CaGd2Rh3 (P4/mmm) by ML-DFT (r2SCAN) -> Young's modulus 97 GPa
BaHo2O4 (P1) by ML-r²SCAN+rVV10 shifted to the HSE06 gap -> real part of the complex refractive index at 589 nm 1.96
Sc4Co3Ti16 (P6122) by ML-DFT (r2SCAN) -> spectral width of the indefinite-permittivity range 0.000 eV
La4MgTe3O12 (Cc) by ML-r²SCAN+U shifted to the HSE06 gap -> real part of the complex refractive index at 589 nm 2.23
Mg2SnBi (P4/mmm) by ML-r²SCAN+rVV10 -> Poisson ratio (ν) 0.429
SrNi4 (I4/mmm) by ML-DFT (r2SCAN) -> minimum plasma frequency 2.92 eV
Ti8C7 (Fm-3m) by ML-DFT (r2SCAN) -> net magnetization 0.000 Bohr magnetons per atom
InAlTeP (I212121) by ML-DFT (r2SCAN) -> estimated direct-gap volume deformation potential a_V -0.11 eV
KRbMgMnI6(211) surface (Pm-3m), from the bulk band edges by ML-r²SCAN+U -> electron affinity (EA) 3.26 eV
Sb8H7FN2 (C2/c) by ML-r²SCAN + spin-orbit coupling -> linear-in-k valence-band spin-splitting parameter 0.0000 eV Å
ZrIr4Ga6 (P-6m2) by ML-DFT (r2SCAN) -> mean atomic volume 15.8 Å³/atom
Sr2Pt4MgSn3 (P-4m2) by ML-DFT (r2SCAN) -> imaginary part of the interband dielectric function at 3 eV 6.97